Estimates from a network trained on simulations for real and hypothetical materials (not first-principles results).

We ran ML-r2SCAN on Nb2Nd2O5Se2 (space group No. 139) and found that its ε″ (interband, 1 eV) is 4.77.

We ran ML-r2SCAN on La8NiAu2 (space group C2/m) and found that its ε″ (interband, 1 eV) is 49.2.

We ran ML-r2SCAN on Pd3IrY4 (space group No. 25) and found that its ε″ (interband, 1 eV) is 24.6.

When Mg3Ag2Sr (space group No. 191) is calculated with ML-r2SCAN, the ε″ (interband, 1 eV) is 29.4.